Predictions of a model fitted to DFT for real and hypothetical materials (not calculations):

With ML-r2SCAN, we obtain for the 3C-SiC(001)/IrSn interface an interfacial energy γ of 1.20 J m-2. Calculations on glassy Sc0.5Si0.31Mg0.19Ox with ML-r2SCAN (remark: a learned potential made the glass) yield a predicted gap with tail states of 4.23 eV. Calculations on a Pm-3m ScPd3(111) contact to Pna21 zinc chloride (110), fit 3 with ML-r²SCAN+rVV10 with HSE06 band edges (remark: this method failed a lab check) yield an electron Schottky barrier of 1.83 eV. With ML-r²SCAN with HSE06 band edges, we obtain for an In self-interstitial (In_i) in rhombohedral As2 Ga1 In1 (R3m) (remark: further charges may be stable) a (+/0) level relative to the valence band maximum of 0.48 eV.